Estimates for ideal, clean interfaces

With estimated r2SCAN+rVV10, we obtain for a film of hexagonal La(0001) on cubic RuAl(111) an ideal work of separation of 4.36 J m⁻².
With estimated r2SCAN+rVV10, we obtain for Pm-3m YB6(110) on P4/mcc NbTe4(100) an ideal work of separation of 1.01 J m⁻².
With estimated r2SCAN+rVV10, we obtain for a film of tetragonal CuInSe2(101) on orthorhombic FeP2(010) an ideal work of separation of 0.88 J m⁻².
With estimated r2SCAN+rVV10, we obtain for a film of B32 LiGa(110) on orthorhombic Zn2SnO4(010) [spinel (110)] (remark: this method failed a lab check: work of separation) an ideal work of separation of 2.59 J m⁻².
Calculations on a film of cubic CoSi(100) on tetragonal WSi2(001) with estimated r2SCAN+rVV10 yield an ideal work of separation of 4.05 J m⁻².
Calculations on R3m NiS(02-21) on Cmce Ga(100) with estimated r2SCAN+rVV10 yield an ideal work of separation of 1.33 J m⁻².
With estimated r2SCAN+rVV10, we obtain for Fm-3m NbC(100) on P63/mmc Ti(10-10) an ideal work of separation of 3.67 J m⁻².
Calculations on a film of cubic ErAuSn(110) on tetragonal MgF2(110) with estimated r2SCAN+rVV10 yield an ideal work of separation of 1.16 J m⁻².
Calculations on Pb(111)/MoN-ended MoN(11−20) with estimated r2SCAN+rVV10 (remark: this method has passed no lab check, and failed one on pairs that react) yield an ideal work of separation of 1.73 J m⁻².
With estimated r2SCAN+rVV10, we obtain for a film of cubic Mo3Ga(111) on orthorhombic VB(111) an ideal work of separation of 4.64 J m⁻².
With estimated r2SCAN+rVV10, we obtain for Fm-3m BaF2(110) on Pna21 ZnCl2(100) an ideal work of separation of 0.58 J m⁻².
Calculations on a film of tetragonal Zr3GeO8(101) on rhombohedral BaTiF6(11-20) with estimated r2SCAN+rVV10 yield an ideal work of separation of 1.18 J m⁻².
Calculations on a film of tetragonal Co2B(110) on hexagonal Zn(0001) with estimated r2SCAN+rVV10 yield an ideal work of separation of 3.54 J m⁻².
Calculations on C2/m Sr2Ru3O10(10-1) on I41md TaAs(001) with estimated r2SCAN+rVV10 yield an ideal work of separation of 5.46 J m⁻².
Calculations on P63/mmc Hf(10-11) on P4/mmm PdHg(101) with estimated r2SCAN+rVV10 yield an ideal work of separation of 3.33 J m⁻².
With estimated r2SCAN+rVV10, we obtain for a film of rhombohedral BaTiO3(11-20) on cubic MgAl2O4(110) an ideal work of separation of 2.63 J m⁻².